According to ML-DFT-r2SCAN, AuPtZr₂Tm in No. 225 has a room-temperature resistivity of 60 uOhm cm.
At the ML-DFT-HSE06 level, Si₁₂Ga₈₈ metallic glass (remark: a learned potential made the glass) shows an estimated gap without tail states of 2.03 eV.